Properties predicted by machine learning for materials that may not exist

With an ML model of a learned potential, we obtain for glassy S₀.₈₂Ga₀.₁₅Sb₀.₀₃ a density of 2.54 g/cm³.